## Ag3AcS3 (R3c)
ML-r²SCAN results
electron effective mass: 0.29 mₑ

## Sr4OBr6 (P6_3mc)
ML-r²SCAN+U results
electron effective mass: 0.35 mₑ